These calculated values have been blurred a little, so none is exact

## Nb in Im-3m, vacancy-mediated Mn_Nb (V_Nb partner), bcc
approximate r2SCAN results
migration barrier (in all three dimensions): 1 eV

## hexagonal La2O3 in P-3m1, V_La-V_O complex
approximate HSE06 results
-1/-2 ionization level above the VBM: 4.36 eV

## BeO, interstitial C in the -2 charge state, wurtzite
approximate r2SCAN results
rate-limiting migration barrier (in all three dimensions): 1.39 eV

## InGaZnO4 in P2/m, Si substituting for Ga next to one F atom in an interstitial position, an ordered alloy
approximate HSE06 results
remark: Si_Ga–F_i(+2) can rearrange into a lower defect; Si_Ga–F_i can rearrange into a lower defect; the host may rearrange around Si_Ga–F_i(+2)
E(+2/+1) − E_VBM: 0.19 eV

## germanium, O_Ge + V_Ge complex [0]
approximate r2SCAN results
remark: At the lowest form or the saddle a carrier is only weakly bound, and spreads over much of the supercell
migration barrier (in all three dimensions): 1.41 eV

## h-BN in P63/mmc, nearest-neighbour configuration of a single N atom replacing B and O occupying one N site
approximate HSE06 results
E(0/-1) − E_VBM: 4.55 eV

## β-Ga2O3, extra, interstitial hydrogen atom beside titanium in place of one gallium atom
approximate HSE06 results
fixed-charge binding energy (q = +1): 0.27 eV

## SrTiO3 in I4/mcm, interstitial hydrogen diffusion, tetragonal, charge +1
approximate r2SCAN results
long-range migration barrier (in all three dimensions): 0.34 eV

## bixbyite In2O3, vacancy-assisted F on O sites (with V_O) [+3]
approximate r2SCAN results
remark: The guest and the vacancy have formal charges of one sign, so they may repel, and be kept together only by the definition
long-range migration barrier (in all three dimensions): 0.98 eV

## ZB InP, Se on P's site next to Sn on In's site
approximate HSE06 results
thermodynamic +2/+1 level above the valence band: 1.37 eV

## monoclinic ZrO2 in P21/c, Ge_Zr substitution paired with the zirconium vacancy
approximate HSE06 results
remark: Ge_Zr–v_Zr(-4) may not be converged; v_Zr can rearrange into a lower defect
charge-conserving binding energy for Ge_Zr(0) + v_Zr(-4) → Ge_Zr–v_Zr(-4): 0.53 eV

## GeO2 in P3121, N_O–V_O complex, q = +1, α-quartz
approximate r2SCAN results
remark: r2SCAN's barrier changed by -0.34 eV from the smaller supercell to the larger, so it may not be converged in the cell's size; In r2SCAN a form with the empty site further from the guest, or the host further rearranged, lies up to 1.4 eV below the lowest compact form; The r2SCAN search in 243 sites also met a path whose top is at only about 2.0 eV
migration barrier (in all three dimensions): 2.64 eV

## GaAs in F-43m, S migration by the interstitial mechanism, zinc-blende, charge 0
approximate r2SCAN results
diffusion barrier (in all three dimensions): 0.84 eV

## β-Si3N4, Ti_Si substitutional defect and H at an interstitial site side by side
approximate HSE06 results
ε(-1/-2) referenced to the valence band edge: 4.91 eV

## HfZrO4 in Pc, Al on Zr's site next to La on Zr's site, an ordered alloy
approximate HSE06 results
remark: the host may rearrange around Al_Zr–La_Zr(0)
transition level above valence band (0/-2): 1.91 eV

## polar orthorhombic HfO2, C-on-O substitution immediately neighbouring H at an interstitial site
approximate HSE06 results
neutral binding energy: 4.04 eV

## 4H-SiC in P63mc, Ge on Si's site next to vanadium (V, which isn't a vacancy) on Si's site
approximate hybrid DFT (HSE06) results
Eb ((Ge_Si-vanadium_Si)[0] from Ge_Si[0] + vanadium_Si[0], positive means attraction): 0.38 eV

## zinc-blende GaP, Si on Ga's site next to Zn on Ga's site
approximate HSE06 results
binding energy for E_F pinned at mid-gap: 0.25 eV

## alpha-quartz SiO2, carbon atom occupying a silicon site paired with a Ge_Si substitution
approximate HSE06 results
energy lowering upon pairing, C_Si(0) + Ge_Si(0) → C_Si–Ge_Si(0): 0.09 eV

## hafnon, HfSiO4, substitutional P on the Si sublattice paired with a H atom at an interstitial site
approximate HSE06 results
binding energy (positive if they attract) (between neutral defects): 4.09 eV

## bixbyite Sc2O3, complex of an Al_Sc substitution and a Sc vacancy
approximate HSE06 results
position of the 0/-3 level above the VBM: 1.67 eV

## Si2N2O in Cmc21, nitrogen in place of one oxygen atom paired with a H_i interstitial
approximate HSE06 results
0/-2 thermodynamic level below the CBM: 0.5 eV

## wurtzite AlN in P63mc, Y at a site normally held by Al as a nearest neighbour of the Ge_Al substitutional defect
approximate HSE06 results
binding energy for E_F pinned at mid-gap: 0.13 eV

## α-GaN, vacant N site beside Mn substituting for Ga
approximate HSE06 results
+2/+1 thermodynamic level (from VBM): 0.6 eV